Machine-learning estimates for materials that may not exist:

At the ML-r²SCAN+rVV10 level, amorphous Hf89P11 oxide (remark: a learned potential made the glass) shows a formation energy of -3.58 eV per atom. At the ML-r²SCAN+rVV10 level, glassy Zr0.47W0.24Si0.18Nb0.11Ox (remark: a learned potential made the glass) shows a formation energy of -3.01 eV per atom. According to ML-r2SCAN, melt-quenched amorphous Co–Si (74 at.% Co and 26 at.% Si) (remark: a learned potential made the glass) has a formation energy of -0.12 eV per atom. At the ML-r²SCAN+rVV10 level, glassy Al0.57Y0.25Ta0.18Ox (remark: a learned potential made the glass) shows a formation energy of -3.36 eV per atom. At the ML-r²SCAN+rVV10 level, glassy TeTaOx (Te:Ta = 81:19) (remark: a learned potential made the glass) shows a formation energy of -1.50 eV per atom. According to ML-r²SCAN+rVV10, amorphous Li54Zn29Nb17 oxide (remark: a learned potential made the glass) has a formation energy of -2.24 eV per atom. According to ML-r²SCAN+rVV10, glassy Ga0.37Sn0.34Zn0.18La0.11Ox (remark: a learned potential made the glass) has a formation energy of -2.04 eV per atom. According to ML-r²SCAN+rVV10, glassy Ba0.74W0.26Ox (remark: a learned potential made the glass) has a formation energy of -2.90 eV per atom.